Estimates, from a fitted model

# ML-estimated fundamental gap [electron volts]; ML-estimated Debye temperature [K]; ML-estimated volume per atom [Å³]; ML-estimated bulk modulus [GPa]
Ni$_{0.1}$Al$_{0.9}$P = 1.41 484 18.6 85
LaAl$_2$Ga$_2$Sb$_5$ = 0.43 252 28 57
MgLuO3 (P4mm) = 4.93 470 11.4 156
AgVSe$_2$ = 0.45 191 19.4 69
Cs$_4$Sb$_3$BiSe$_7$ = 1.01 132 36 17.9
Mn$_{0.8}$Mg$_{0.2}$Te = 1.82 178 28 35.0
NaCd3Ga6SbS14 = 2.93 252 23 39.5
KSmCdSe3 = 2.43 184 29 28.6
CdSe0.02S0.98 = 2.39 216 25 60
Rb$_{2.25}$K$_{0.75}$Mg$_2$Br$_7$ = 5.95 175 32 19.0
Pb0.6Ba0.4Se (Fm-3m) = 1.19 178 32 40.1
CsPBaO$_4$ = 6.89 266 17.7 46.6
V0.2P1.8Pd3O8 = 2.11 310 13.2 50.1
La10Ba8B12O41 = 5.84 359 13.9 90
CsPb0.2Sn0.8I3 = 1.28 116 46 14.3
Sr$_3$AsN = 1.21 307 26 55
Na$_3$BiAs$_2$ = 0.66 191 26 24.9
Zn0.16Cd0.84Te = 1.61 167 33 42.2
HFeS2 = 1.32 281 17.1 39.6
HRhO$_2$ (R$\bar{3}$m) = 2.08 499 8.7 168
In$_2$Se$_{2.11}$Te$_{0.89}$ = 1.56 159 33 20.8
K4BaSe3 = 2.88 191 36 21.3
Y$_{3.6}$Tb$_{0.4}$Si$_2$S$_3$O$_7$ = 3.56 442 14.7 120
HfS$_{1.71}$Te$_{0.29}$ = 1.09 218 24 37.8
Cd$_{0.82}$Mg$_{0.18}$Te = 1.82 160 33 40.2
Be0.25Zn0.75CdSe2 = 2.31 224 24 61
DyTa$_3$TiNi$_6$O$_{17}$ = 2.70 500 10.7 191
K$_{1.94}$Cs$_{0.06}$Hg$_3$Si$_2$Se$_8$ (Aea2) = 2.25 150 28 22.1
Cs$_2$La$_9$Si$_4$Ag$_3$S$_{24}$ = 2.88 262 24 52
EuTlAsS$_3$ = 1.68 182 26 28.3
NaGaGe3S8 = 3.12 255 23 27.8
Ca0.4Sr0.6PdF4 = 3.17 322 14.5 69